{"compound": "yttrium copper silver antimonide (Y₆Cu₃Ag₅Sb₂)", "space_group": "R3m", "system": "(0001) surface", "method": "ML-r²SCAN", "E_surf [J/m²]": 1.0}
{"compound": "NaKNpF6", "space_group": "P-1", "method": "ML-r2SCAN+U", "estimated band gap E_g [eV]": 2.6}
{"compound": "Sr₀.₅Zn₀.₅O₀.₇₃N₀.₁₈ on top of GaN", "method": "ML-r2SCAN with hybrid band edges", "remark": "a learned potential made the glass; this method failed a lab check", "conduction band offset E_c(Sr₀.₅Zn₀.₅O₀.₇₃N₀.₁₈) − E_c(GaN) [eV]": 0.2}
{"compound": "C20H12MgP2O4", "space_group": "C2/c", "method": "ML-r2SCAN+rVV10", "electron band mass [mₑ]": 6}
{"compound": "Y13C62", "space_group": "P-1", "method": "ML-HSE", "estimated band gap E_g [eV]": 0.0}
{"compound": "Sc-Ta-Fe compound ScTaFe₄", "space_group": "F4̄3m", "method": "ML-r²SCAN", "plasma energy [eV]": 3.6}
{"compound": "Be₃Cd₄O₁₂Si₃Te", "space_group": "P4̄3n", "method": "ML-r²SCAN", "static dielectric constant": 8}
{"compound": "β-Ga₁.₇₅In₀.₂₅O₃/β-Al₁.₂₅In₀.₅Ga₀.₂₅O₃ heterojunction on β-Al₀.₇₅Ga₁.₂₅O₃(010)", "method": "an ML model of a dielectric-dependent hybrid with spin–orbit coupling", "remark": "this method failed a lab check", "conduction band offset E_c(β-Al₁.₂₅In₀.₅Ga₀.₂₅O₃) − E_c(β-In₀.₂₅Ga₁.₇₅O₃) [eV]": 0.6}
{"compound": "uranium nickel silicide (U₂Ni₉Si₆)", "space_group": "P6/mmm", "method": "ML-r²SCAN", "intrinsic resistivity at 300 K [micro-ohm cm]": 63}
{"compound": "tantalum rhenium silicide (TaReSi)", "space_group": "Pnma", "system": "(100) surface", "method": "ML-r²SCAN", "WF [eV]": 4.5}
{"compound": "Fe₅GeSc₃", "space_group": "F222", "method": "ML-r²SCAN", "formation energy per atom [eV atom⁻¹]": -0.2}
{"compound": "ZrTa2O7", "space_group": "I4122", "system": "(110) surface", "method": "ML-r²SCAN", "r²SCAN adsorption energy of N [eV]": 2.1}
{"compound": "ClFe₂O₁₀P₃", "space_group": "C2", "method": "ML-r²SCAN", "remark": "without LO-TO splitting", "ω_max(Γ) [cm-1]": 1230}
{"compound": "film of InP₃ on Cd₂SeTe(001)", "method": "ML-r2SCAN with HSE06 band edges", "remark": "this method failed a lab check", "Schottky barrier Φ_n [eV]": 0.1}
{"compound": "amorphous Ga–In–Te (17 at.% Ga, 15 at.% In and 68 at.% Te)", "method": "ML-r²SCAN", "remark": "a learned potential made the glass", "low-frequency dielectric constant": 22}
{"compound": "V5Te4W5Au6", "space_group": "P4/mmm", "method": "ML-r²SCAN", "plasma energy [eV]": 2.7}